Estimates from a network trained on simulations for possibly hypothetical materials.

crystal & space group & case & theory & result \\
\hline
HfPtSi & Pnma & (001) surface & ML-RPBE & adsorption energy of atomic carbon at the GGA-RPBE level 1.89 eV \\
W$_2$NiCo$_7$Ta$_2$Pu$_3$(102) surface & P4/mmm, No. 123 & - & ML-r²SCAN & E$_{ads}$(C) from r2SCAN 1.06 eV \\
Pt$_6$Ag$_5$Cu(100) surface & P1, No. 1 & - & ML-r²SCAN & E$_{ads}$(F) from r2SCAN 0.10 eV \\
AuNi4Al3 & Im-3m & (110) surface & ML-RPBE & adsorption energy of atomic hydrogen at the GGA-RPBE level -0.30 eV \\
OsZrGe(100) surface & Amm2, No. 38 & - & ML-r²SCAN & E$_{ads}$(H) from r2SCAN -0.94 eV \\
ordered Ta$_{0.5}$Nb$_{0.5}$C(001) surface & P4/mmm, No. 123 & - & ML-RPBE & adsorption energy of atomic nitrogen at the GGA-RPBE level 0.17 eV \\
BaGeAs2 & I-42d & (110) surface & an ML model of the study of adsorption in HSE06 (starting from r²SCAN+rVV10's structures) & HSE06 ΔE$_{ads}$(H) 0.03 eV \\
BeHfB$_2$(001) surface & Pnma, No. 62 & - & ML-r²SCAN & r2SCAN E$_{ad}$(OH) -2.28 eV \\